Machine-learning estimates, not calculations

Fmmm Cs2P3(001) on Pnma GeSe(100) by surrogate r²SCAN+rVV10 => ideal work of separation (W_sep) 0.22 J/m2
cubic RuSi(100) with a tetragonal PrOI(001) overlayer by surrogate r²SCAN+rVV10 => ideal work of separation (W_sep) 0.45 J/m2
CaSnO3(001) with a Cr(110) overlayer by surrogate r²SCAN+rVV10 (remark: this method failed a lab check: a work of adhesion's change between two substrates) => separation work 3.22 J/m2
tetragonal LaCuOSe(101) with an α-Tl(0001) overlayer by surrogate r²SCAN+rVV10 (remark: this method failed a lab check: work of separation) => ideal work of separation (W_sep) 0.68 J/m2
orthorhombic Ag3Sn(001) with a hexagonal Sr(0001) overlayer by surrogate r²SCAN+rVV10 => ideal work of separation (W_sep) 1.61 J/m2
rhombohedral Pd20Te7(01-12) with a tetragonal PaAs2(001) overlayer by surrogate r²SCAN+rVV10 => ideal work of separation (W_sep) 1.78 J/m2
L12 VRh3(111) with a cubic Laves phase YRh2(111) overlayer by surrogate r²SCAN+rVV10 => ideal work of separation (W_sep) 4.03 J/m2
Pnma YScO3(100) on F-43m InSb(110) by surrogate r²SCAN+rVV10 => ideal work of separation (W_sep) 0.64 J/m2
Fm-3m Co2MnGe(110) on Im-3m W(100) by surrogate r²SCAN+rVV10 => ideal work of separation (W_sep) 5.09 J/m2
β-ThCl4(101) with a body-centered cubic Ta(100) overlayer by surrogate r²SCAN+rVV10 (remark: this method failed a lab check: work of separation) => ideal work of separation (W_sep) 1.01 J/m2
B2 NdZn(100) with a cubic Co2MnSi(110) overlayer by surrogate r²SCAN+rVV10 => ideal work of separation (W_sep) 3.07 J/m2
hexagonal LaGa2(10-12) with a CsCl-type HoRh(100) overlayer by surrogate r²SCAN+rVV10 => ideal work of separation (W_sep) 3.35 J/m2
Pa-3 PdSb2(111) on Pm-3m VIr3(111) by surrogate r²SCAN+rVV10 => ideal work of separation (W_sep) 2.89 J/m2
γ-Ca2GeO4(100) with a cubic FeNi3(100) overlayer by surrogate r²SCAN+rVV10 (remark: this method failed a lab check: work of separation) => ideal work of separation (W_sep) 0.85 J/m2
tetragonal Nb21S8(110) with a face-centered cubic Al(110) overlayer by surrogate r²SCAN+rVV10 => ideal work of separation (W_sep) 3.82 J/m2
zinc-blende BN(100) with a fcc Cu(110) overlayer by surrogate r²SCAN+rVV10 (remark: this method failed a lab check: work of separation) => ideal work of separation (W_sep) 2.79 J/m2